Estimated by a model fitted to DFT

Compound & Theory & Remark & Work of separation (WoS) [J m-2] \\
\hline
TaB(001)/CaSe(100) junction & ML-predicted r2SCAN+rVV10 & this method failed a lab check: work of separation & 1.6 \\